Machine-learning estimates, not calculations

At the ML-r²SCAN+rVV10 level, P63/mmc Os(0001) on Pm-3n Nb3Au(111) shows a work of separation of 5.1 J/m². At the ML-r²SCAN+rVV10 level, the monoclinic ZrTe₃(001)/tetragonal ZnSnAs₂(110) interface (remark: this method failed a lab check: work of separation) shows a work of separation of 0.38 J/m². According to ML-r²SCAN+rVV10, P63mc ZnO(10-10) on P63mc BeO(10-10) has a work of separation of 0.91 J/m². According to ML-r²SCAN+rVV10, the tetragonal Ba₂TiSi₂O₈(100)/rhombohedral RbTmO₂(101̄1) interface has a work of separation of 0.76 J/m². At the ML-r²SCAN+rVV10 level, the cubic GaSb(100)/orthorhombic As₂O₅(100) interface shows a work of separation of 2.22 J/m². At the ML-r²SCAN+rVV10 level, Pmmn Ag3Sn(001) on P21/m Pt6Si5(001) shows a work of separation of 2.33 J/m². According to ML-r²SCAN+rVV10, the CsCl-type YAg(110)/monoclinic BaBiO₃(111) interface (remark: this method failed a lab check: work of separation) has a work of separation of 3.88 J/m². At the ML-r²SCAN+rVV10 level, the cubic TmAu(110)/hexagonal YGa₂(0001) interface shows a work of separation of 2.36 J/m². At the ML-r²SCAN+rVV10 level, the face-centered cubic Pb(100)/hexagonal Ti₃Se₄(112̄0) interface shows a work of separation of 0.5 J/m². At the ML-r²SCAN+rVV10 level, the hexagonal YGa₂(0001)/rhombohedral SbI₃(0001) interface (remark: this method failed a lab check: work of separation) shows a work of separation of 2.24 J/m². At the ML-r²SCAN+rVV10 level, the tetragonal TaRu(110)/tetragonal PrOI(001) interface (remark: this method failed a lab check: work of separation) shows a work of separation of 0.44 J/m². At the ML-r²SCAN+rVV10 level, P4/mmm TiAl(110) on P63/mmc LiO(0001) (remark: this method failed a lab check: work of separation) shows a work of separation of 2.82 J/m². At the ML-r²SCAN+rVV10 level, the cubic TlBr(110)/monoclinic TiS₃(101̄) interface shows a work of separation of 0.37 J/m². At the ML-r²SCAN+rVV10 level, P-4m2 CdZnTe2(100) [zincblende (110)] on I-42d AgGaTe2(103) shows a work of separation of 0.32 J/m². According to ML-r²SCAN+rVV10, Ni(001) bonded to calcium hexaboride-structured LaB₆(111) (remark: this method has passed no lab check, and failed one on pairs that react) has a work of separation of 3.12 J/m². According to ML-r²SCAN+rVV10, the cubic ScAl₃(110)/tetragonal HgCdTe₂(100) [zincblende (110)] interface (remark: this method failed a lab check: work of separation) has a work of separation of 1.37 J/m².